Crystal; Symmetry; Case; Theory; Remark; Result
Ba4O12Ru3Sn; R-3m; -; ML-r2SCAN; -; bulk modulus 129 GPa
interface of InxGa1−xP (x = 0.8125) with In0.1875Al0.0625Ga0.75As grown on In0.875Al0.125As(001); -; -; ML-HSE06 + spin-orbit coupling; this method failed a lab check; hole barrier from the first layer into the second -0.41 eV
K2CrO4 (dipotassium chromate); Fd-3m; -; ML-r2SCAN; -; bulk modulus 42.6 GPa
B solute in Al at 900 K; -; -; ML-r2SCAN; -; free energy of segregation to grain boundaries -0.75 eV
monoclinic ZrTe3(001)/cubic GaAs(111)A, coincidence cell 3; -; -; ML-r²SCAN+rVV10 with HSE06 band edges; this method failed a lab check; electron barrier 1.28 eV
LaIr2As2; I4/mmm; neutral Ir vacancy, Ir-rich; ML-r2SCAN; -; formation energy -0.15 eV
Cu3Cd2O5; P2/m; -; ML-r2SCAN; -; estimated band gap 0.35 eV
interface of LaScO3 with BaxPb1−xHfO3 (x = 0.5) grown on Y0.5Bi0.5Al0.25Sc0.75O3(001); -; -; an ML model of a dielectric-dependent hybrid + spin-orbit coupling; this method failed a lab check; hole barrier from the first layer into the second -0.44 eV